Estimates for ideal, clean interfaces

Rh(001) on NiSi(111) (MnP structure) | ML-r2SCAN+rVV10 (remark: this method has passed no lab check, and failed one on pairs that react) | ideal work of separation 4.57 J m-2
I4/mcm W5Si3(110) on F-43m CdS(110) | ML-r2SCAN+rVV10 (remark: this method failed a lab check: work of separation) | ideal work of separation 2.03 J m-2
P6222 NbSi2(10-10) on Ia-3 AgSbF6(110) | ML-r2SCAN+rVV10 (remark: this method failed a lab check: work of separation) | ideal work of separation 2.91 J m-2
P63/mmc LiNbO2(0001) on Cmcm Ca3VN3(010) | ML-r2SCAN+rVV10 | ideal work of separation 1.48 J m-2
P212121 BeO2H2(001) covered by I4/mmm TaNi2(001) | ML-r2SCAN+rVV10 (remark: this method failed a lab check: work of separation) | ideal work of separation 0.91 J m-2
Mg(0001) on SrHfO3(001) (orthorhombic perovskite structure) | ML-r2SCAN+rVV10 (remark: this method failed a lab check: a work of adhesion's change between two substrates) | ideal work of separation 0.93 J m-2
Pm-3m LuMg(100) covered by Pnma Ir2Si(010) | ML-r2SCAN+rVV10 | ideal work of separation 4.39 J m-2
Pm-3m LaPb3(110) covered by C2/m Pt3Si(10-1) | ML-r2SCAN+rVV10 | ideal work of separation 2.57 J m-2
Amm2 BaTiO3(010) covered by I4/mcm V5Si3(110) | ML-r2SCAN+rVV10 (remark: this method failed a lab check: work of separation) | ideal work of separation 1.88 J m-2
Ba(110) on NiSi2(110) (fluorite structure) | ML-r2SCAN+rVV10 (remark: this method has passed no lab check, and failed one on pairs that react) | ideal work of separation 1.93 J m-2
Ta(110) on Al-terminated Ta2AlC(0001) (211 MAX structure) | ML-r2SCAN+rVV10 (remark: this method has passed no lab check, and failed one on pairs that react) | ideal work of separation 4.39 J m-2
P63/mmc TaS2(0001) covered by R-3m Sb(0001) | ML-r2SCAN+rVV10 | ideal work of separation 0.44 J m-2